Within ML-r²SCAN+U, tetragonal Ag12Mo4O17 (P-4) is found to have a CBM effective mass of 1.15 m₀.